Here, Co7Sc3 has an ML-estimated Debye temperature of 384 kelvin.
Here, CdKSb has an ML-estimated electron effective mass of 0.066 m₀.
Here, Co$_{2}$Al$_{9}$W has an ML-estimated Debye temperature of 455 kelvin.
Here, La$_{0.94}$Pr$_{0.06}$TaMnO$_{6}$ has an ML-estimated bulk modulus of 200 gigapascals.
Here, CsB0.9Sr0.1O2 has an ML-estimated energy gap of 5.02 electron volts.
Here, Bi$_{4}$Ga$_{3}$YO$_{12}$ has an ML-estimated energy gap of 3.39 electron volts.
Here, Al$_{3}$BaClF$_{10}$ has an ML-estimated elastic constant C11 of 160 GPa.
Here, MnHg$_{2}$Ge has an ML-estimated shear modulus of 19 GPa.